Machine-learning estimates, not calculations

P6222 TaGe2(10-10) on I4/mmm In(101) was studied in surrogate r²SCAN+rVV10, where its ideal work of separation (W_sep) equals 1.87 J/m^2.
Within surrogate r²SCAN+rVV10, R-3m PtCoO2(0001) deposited on R32 Ni3S2(10-11) is found to have an ideal work of separation (W_sep) of 3.69 J/m^2.
Within surrogate r²SCAN+rVV10, Pm-3n Nb3Sn(100) deposited on I4/mmm WSi2(110) is found to have an ideal work of separation (W_sep) of 3.64 J/m^2.
Pnma HfSi(001) on P-1 CaGe2O5(100) was studied in surrogate r²SCAN+rVV10 (remark: this method failed a lab check: work of separation), where its ideal work of separation (W_sep) equals 2.27 J/m^2.
Im-3m Nb(100) deposited on R3c Ag3AsS3(11-20) was studied in surrogate r²SCAN+rVV10 (remark: this method failed a lab check: work of separation), where its ideal work of separation (W_sep) equals 3.59 J/m^2.
Pm-3m LaMg(100) on P6/mmm YCu5(10-10) was studied in surrogate r²SCAN+rVV10, where its ideal work of separation (W_sep) equals 2.33 J/m^2.
R-3m SmSI(0001) deposited on Fm-3m NaCl(110) was studied in surrogate r²SCAN+rVV10, where its ideal work of separation (W_sep) equals 0.19 J/m^2.
Within surrogate r²SCAN+rVV10, P-3m1 Ta2C(01-11) deposited on Im-3m Na(100) is found to have an ideal work of separation (W_sep) of 1.1 J/m^2.
Within surrogate r²SCAN+rVV10, R-3m As(0001) deposited on I4_1md NbP(001) is found to have an ideal work of separation (W_sep) of 2.91 J/m^2.
P-6m2 MoC(10-10) deposited on Cmc2_1 SrBi2Ta2O9(100) was studied in surrogate r²SCAN+rVV10 (remark: this method failed a lab check: work of separation), where its ideal work of separation (W_sep) equals 2.3 J/m^2.
Within surrogate r²SCAN+rVV10, Pm-3m Ni3Si(100) deposited on R-3c Al2O3(01-12) (remark: this method failed a lab check: work of separation) is found to have an ideal work of separation (W_sep) of 1.94 J/m^2.
Pm-3n W(100) deposited on Imm2 SrSi6N8(010) was studied in surrogate r²SCAN+rVV10 (remark: this method failed a lab check: work of separation), where its ideal work of separation (W_sep) equals 3.46 J/m^2.
Within surrogate r²SCAN+rVV10, Pm-3m MgAu(100) deposited on R-3m Bi(01-12) is found to have an ideal work of separation (W_sep) of 1.42 J/m^2.
Within surrogate r²SCAN+rVV10, I4/mmm ZrH2(101) deposited on P6_3/mmc Pm(0001) is found to have an ideal work of separation (W_sep) of 1.96 J/m^2.
P-3m1 PtS2(0001) deposited on Pnma Sr2Ge(100) was studied in surrogate r²SCAN+rVV10, where its ideal work of separation (W_sep) equals 1.12 J/m^2.
Within surrogate r²SCAN+rVV10, Pnma IrGe(011) deposited on Pm-3m TlBr(100) (remark: this method failed a lab check: work of separation) is found to have an ideal work of separation (W_sep) of 0.7 J/m^2.